Within ML-r²SCAN, S solute in Cu at 700 K is found to have a ΔG_seg at grain boundaries of -0.96 eV.
Within ML-r2SCAN with hybrid band edges, the a-Zr0.9Nb0.1O2.05/GaN heterojunction (remark: a learned potential made the glass; this method failed a lab check) is found to have a conduction-band offset ΔEc (Zr0.9Nb0.1O2.05 relative to GaN) of 1.13 eV.
Within ML-r²SCAN, Ti0.55In0.45O0.484N0.861 glass (remark: a learned potential made the glass) is found to have a static relative permittivity εr of 29.2.
A Tb dopant on a Ti site in orthorhombic Al2TiO5 [Cmcm, #63] was studied in ML-r2SCAN with HSE06 band edges (remark: further charges may be stable; 4f levels left out), where its ε(0/-) − Ev equals 1.33 eV.
Within ML-r2SCAN+U, Y2FeIrO7 [Imma] is found to have a plasma frequency of 0.86 eV.
a ScIn3/6H-SiC(0001) stack was studied in ML-r2SCAN with HSE06 band edges (remark: this method failed a lab check), where its n-type SBH equals 0.97 eV.
a BaF2(111) (Fm-3m)/Ge(100) (Fd-3m) heterostructure was studied in ML-r2SCAN+rVV10 with HSE06 band edges, where its valence band discontinuity ΔEv (positive if higher in BaF2) equals -5.83 eV.
A Sb vacancy defect in monoclinic Co2Sb2AsSe [P21/c, #14] was studied in ML-HSE (remark: further charges may be stable), where its ε(0/-) − Ev equals 0.29 eV.
trigonal Mg4Te2Ru2O15 [P-3c1, #165] was studied in ML-r²SCAN, where its hole effective mass equals 5.3 m_e.
Within ML-HSE06 + SOC, the InAs/Hg0.0625Zn0.25Mg0.6875S0.0625Se0.9375 heterojunction (substrate: InP(110)) (remark: this method failed a lab check) is found to have a conduction band discontinuity ΔEc (positive if higher in Hg0.0625Zn0.25Mg0.6875S0.0625Se0.9375) of 0.76 eV.
An In dopant on a Sn site in tetragonal Ag2CdSnS4 [I-42m, #121] was studied in ML-DD-RSH-CAM (remark: further charges may be stable), where its ε(0/-) − Ev equals 0.25 eV.
Within ML-r2SCAN+rVV10 with HSE06 band edges, Pna21 ZnGeN2(100) on I41/a SrAu2O4(110) is found to have a valence band discontinuity ΔEv (positive if higher in ZnGeN2) of 0.54 eV.
a CaSi/AlN(10-10) stack was studied in ML-r²SCAN, where its interface energy equals 1.65 J/m2.
An In vacancy defect in orthorhombic Rb3InBi2 [Ibam, #72] was studied in ML-r2SCAN with HSE06 band edges (remark: further charges may be stable), where its ε(0/-) − Ev equals 0.45 eV.
Within ML-r²SCAN, a (201) slab of tetragonal TiMo2Sb [P42/mmc, #131] is found to have an E_vac − EF of 4.05 eV.
tetragonal ZrTiNb2 [P4/mmm, #123] was studied in ML-r²SCAN, where its K0 equals 126 GPa.
Within ML-HSE, triclinic C26H16F8In2 [P-1, #2] is found to have an estimated energy gap of 3.65 eV.
Within ML-r²SCAN, orthorhombic Sr3PdSb2 [Pnma, #62] is found to have an ε(0) of 18.8.
A (601) slab of orthorhombic CuZnGaSe3 [C222, #21] (from the bulk band edges) was studied in ML-HSE, where its IP equals 5.65 eV.
Within ML-r²SCAN, the (001) surface of Ag13Al3 [Amm2] is found to have a surface energy per unit area of 0.96 J/m2.
hexagonal Ca3Li5 [P-62m, #189] was studied in ML-r²SCAN, where its plasma frequency equals 4.34 eV.
In0.4375Ga0.5625As/ZnS0.5Te0.5 on Si(110) was studied in ML-HSE06 + SOC (remark: this method failed a lab check), where its valence band discontinuity ΔEv (positive if higher in In0.4375Ga0.5625As) equals 0.64 eV.
a Pt2Te3/SiGe(100) stack was studied in ML-r2SCAN with HSE06 band edges (remark: this method failed a lab check), where its n-type SBH equals 0.79 eV.
monoclinic La2InSi2 [C2/m, #12] was studied in ML-r²SCAN, where its G-modulus equals 39.5 GPa.
Within ML-r²SCAN, a neutral S vacancy defect in cubic Ag4Zr3S8 [P4132, #213] (S-rich regime) is found to have a formation enthalpy of 2.37 eV.
Within ML-RPBE, a (111) slab of cubic Hf3InN [Pm-3m, #221] is found to have a H adsorption energy (RPBE) of -0.87 eV.
RbScF4 [P4/mbm] was studied in ML-HSE, where its electronic contribution to the dielectric constant equals 2.10.
A dilute In solute in Hf [P63/mmc] was studied in ML-r²SCAN, where its solution energy relative to the elemental solute equals -0.57 eV.
Within ML-HSE06 on a learned potential's paths, Cd migration by the vacancy mechanism in Sc6Cd2Te7S4 [P-3m1] (charge: 2, path: the easiest) is found to have a migration energy barrier of 0.89 eV.
Within ML-r2SCAN+rVV10, monoclinic LiBaLaS3 [Pc, #7] is found to have an electron effective mass m* of 0.62 m_e.
Within ML-r²SCAN, monoclinic La5YN5 [C2/m, #12] is found to have an estimated energy gap of 0.00 eV.
Within an ML model of a learned potential, 61.9SiO2-29Ta2O5-9SrO glass (mol%) is found to have a mass per unit volume of 4.61 g/cm^3.